| Formula | Space group | Method | Remark | Top optical phonon [cm⁻¹] |
|---|---|---|---|---|
| Al1 As1 Se4 | I-4 | ML-r2SCAN+rVV10 | without LO-TO splitting | 379 |
| sodium gallium bromide (NaGaBr3) | P21/m | ML-r2SCAN+rVV10 | without LO-TO splitting | 285 |
| Ca2Ge3O8 | P4332 | ML-DFT (r2SCAN) | without LO-TO splitting | 771 |
| RbBrSe4 | Pnma | ML-DFT (r2SCAN) | without LO-TO splitting | 264 |